Surrogate-model predictions

{"formula": "RuO2(110) [P4_2/mnm]/TmAu(110) [Pm-3m]", "xc": "ML-predicted r2SCAN+rVV10", "work of separation per unit area [J m-2]": 3.8}
{"formula": "NiSi(011) [Pnma]/Sr(10-11) [P6_3/mmc]", "xc": "ML-predicted r2SCAN+rVV10", "work of separation per unit area [J m-2]": 2.3}
{"formula": "BaPd(010) [Cmcm]/BaAl2Te4(100) [P4/nbm]", "xc": "ML-predicted r2SCAN+rVV10", "remark": "this method failed a lab check: work of separation", "work of separation per unit area [J m-2]": 0.4}
{"formula": "Ta2N(0001) [P-31m]/NdAlO3(0001) [R-3c]", "xc": "ML-predicted r2SCAN+rVV10", "remark": "this method failed a lab check: work of separation", "work of separation per unit area [J m-2]": 2.3}
{"formula": "LaMg3(100) [Fm-3m]/KLaO2(0001) [R-3m]", "xc": "ML-predicted r2SCAN+rVV10", "remark": "this method failed a lab check: work of separation", "work of separation per unit area [J m-2]": 0.2}
{"formula": "As(0001) [R-3m]/TiSi2(010) [Fddd]", "xc": "ML-predicted r2SCAN+rVV10", "work of separation per unit area [J m-2]": 0.9}
{"formula": "TbZn(110) [Pm-3m]/Ti2C(110) [Fd-3m]", "xc": "ML-predicted r2SCAN+rVV10", "work of separation per unit area [J m-2]": 3.3}
{"formula": "Im-3m Na(110) on Pm-3m Ti3InN(100)", "xc": "ML-predicted r2SCAN+rVV10", "work of separation per unit area [J m-2]": 1}